Surrogate-model predictions

Within estimated r2SCAN+rVV10, K₂SO₄(100) (Pnma)/BiNbO₄(010) (Pnna) is found to have a work of separation W_sep of 0.6 J m-2.

Within estimated r2SCAN+rVV10, W(100) (Pm3̄n)/SrCO₃(101) (Pnma) (remark: this method failed a lab check: work of separation) is found to have a work of separation W_sep of 1.3 J m-2.

the N-terminated tungsten carbide-structured TaN(0001)/Pd(111) interface was studied in estimated r2SCAN+rVV10 (remark: this method has passed no lab check, and failed one on pairs that react), where its work of separation W_sep equals 2.5 J m-2.

the PtSi(210)/Au(001) interface was studied in estimated r2SCAN+rVV10 (remark: this method has passed no lab check, and failed one on pairs that react), where its work of separation W_sep equals 2.3 J m-2.

Within estimated r2SCAN+rVV10, V₈N(100) (P4₂/mnm)/BN(110) (F4̄3m) (remark: this method failed a lab check: work of separation) is found to have a work of separation W_sep of 3.8 J m-2.

Within estimated r2SCAN+rVV10, Pnma CaZrO3(100) on Pnma LaScO3(001) is found to have a work of separation W_sep of 2.9 J m-2.

Within estimated r2SCAN+rVV10, NiAl(111) (Pm3̄m)/ScNi₂(111) (Fd3̄m) is found to have a work of separation W_sep of 3.7 J m-2.

Within estimated r2SCAN+rVV10, Ti₂AlN(0001) (P6₃/mmc)/TiB₂(0001) (P6/mmm) is found to have a work of separation W_sep of 8.4 J m-2.

P6/mmm CoSn(20-21) on R-3m LiPb(10-11) was studied in estimated r2SCAN+rVV10, where its work of separation W_sep equals 1.4 J m-2.

W(111) (Pm3̄n)/Mo(111) (Im3̄m) was studied in estimated r2SCAN+rVV10, where its work of separation W_sep equals 5.7 J m-2.

Within estimated r2SCAN+rVV10, Y₂C₃(100) (I4̄3d)/Cu₃VSe₄(100) (P4̄3m) (remark: this method failed a lab check: work of separation) is found to have a work of separation W_sep of 1.9 J m-2.

Li(111) (Im3̄m)/YCu₅(112̄1) (P6/mmm) was studied in estimated r2SCAN+rVV10, where its work of separation W_sep equals 1.9 J m-2.

Within estimated r2SCAN+rVV10, WSi₂(001) (I4/mmm)/CaCrO₄(110) (I4₁/amd) (remark: this method failed a lab check: work of separation) is found to have a work of separation W_sep of 1.8 J m-2.

Within estimated r2SCAN+rVV10, Ta₂GaC(0001) (P6₃/mmc)/MgTe(112̄0) (P6₃mc) (remark: this method failed a lab check: work of separation) is found to have a work of separation W_sep of 1.7 J m-2.

Within estimated r2SCAN+rVV10, VB₂(101̄2) (P6/mmm)/CdS(110) (F4̄3m) (remark: this method failed a lab check: work of separation) is found to have a work of separation W_sep of 1.9 J m-2.

Within estimated r2SCAN+rVV10, the HfSi(111)/Ni(111) interface (remark: this method has passed no lab check, and failed one on pairs that react) is found to have a work of separation W_sep of 3.9 J m-2.

Within estimated r2SCAN+rVV10, Cr(100) (Im3̄m)/Ag(100) (Fm3̄m) is found to have a work of separation W_sep of 3 J m-2.

TbTe(100) (Fm3̄m)/MoB(001) (I4₁/amd) was studied in estimated r2SCAN+rVV10, where its work of separation W_sep equals 1.9 J m-2.

Within estimated r2SCAN+rVV10, the NaF(110)/Ce(111) interface (remark: this method failed a lab check: a work of adhesion's change between two substrates) is found to have a work of separation W_sep of 0.9 J m-2.

the SnO₂(110)/Na(110) interface was studied in estimated r2SCAN+rVV10 (remark: this method failed a lab check: a work of adhesion's change between two substrates), where its work of separation W_sep equals 1.9 J m-2.

Within estimated r2SCAN+rVV10, Na₃OCl(100) (Pm3̄m)/Rb₂PtCl₆(100) (Fm3̄m) is found to have a work of separation W_sep of 0.4 J m-2.

Pm-3m YB6(110) on Imma Zn2SnO4(001) [spinel (100)] was studied in estimated r2SCAN+rVV10 (remark: this method failed a lab check: work of separation), where its work of separation W_sep equals 2.5 J m-2.

Im-3m Nb(110) on Cmcm Al2TiO5(010) was studied in estimated r2SCAN+rVV10 (remark: this method failed a lab check: work of separation), where its work of separation W_sep equals 2 J m-2.

ZrW₂(111) (Fd3̄m)/CrB₄(001) (Pnnm) was studied in estimated r2SCAN+rVV10, where its work of separation W_sep equals 5.6 J m-2.